# A fitted model's guesses for materials that may not exist (not calculations)

Compound  Symmetry  Case  Theory  Remark  Result
KBr(110) (rock salt type) covered by Pt(111)  -  -  ML-r2SCAN+rVV10 with HSE06 band edges  -  n-type Schottky barrier height 2.9 eV
Mg4BeZn8Cd3O16  I-42m  neutral Be vacancy, Be-rich  ML-r²SCAN  -  formation energy 9.0 eV
face-centered cubic Pt  -  isolated Mn impurity  ML-r²SCAN  -  solution energy relative to the elemental solute -2.2 eV
Ni<sub>3</sub>Te<sub>2</sub>Pt  P6<sub>3</sub>/mmc  tellurium diffusing interstitially, path: the easiest  ML-r2SCAN on a learned potential's paths  -  diffusion barrier 0.7 eV
TiN(100) [Fm-3m] on GdAlO<sub>3</sub>(001) [Pnma]  -  -  ML-r2SCAN+rVV10 with HSE06 band edges  this method failed a lab check; 4f levels left out  n-type Schottky barrier height 2.4 eV
single-layer SnSe<sub>2</sub> contacted by Al(100)  -  -  ML-r2SCAN+rVV10 with HSE06 band edges  this method failed a lab check  n-type Schottky barrier height 0.3 eV
Co2Sb2RhAuS8  P-1  (-121) surface  ML-r²SCAN  -  ionization energy 5.3 eV
Tb2Fe2Co3SbC5  Cmmm  -  ML-r²SCAN  -  Drude plasma frequency 1.9 eV
Y7NbV8O32  I-4  (100) surface  ML-r²SCAN  -  ionization energy 4.5 eV
C11H16N2O6Zn  P1  -  ML-HSE  -  predicted VBM–CBM gap 5.2 eV
Ag<sub>2</sub>Se<sub>3</sub>  Fdd2  (100) surface  ML-r2SCAN+rVV10  -  work function Φ 5.1 eV
VCoO<sub>4</sub>  Pnna  -  ML-r²SCAN  -  effective mass (holes) 4 m₀